# Predictions of a model fitted to DFT for possibly hypothetical materials (not calculations)

We ran ML-r2SCAN on ZnIrSbO6 (P42nm) and found that its static ε_r is 18.

When orthorhombic Mg2V6Zn4O21 (Pmmm) is calculated with ML-r2SCAN, the static ε_r is 11.